Within ML-r2SCAN+rVV10, Pnma Ir<sub>2</sub>Si(010)/P6<sub>3</sub>mc Al<sub>4</sub>SiC<sub>4</sub>(10-10) (remark: this method failed a lab check) is found to have a separation work of 3.28 J m⁻².

Within ML-HSE06 on a learned potential's paths, Cu interstitial migration in Cu<sub>4</sub>CaZnSn<sub>2</sub>S<sub>8</sub> (P-42m, No. 111) (ion charge: 1, path: the easiest) is found to have an E<sub>m</sub> of 0.16 eV.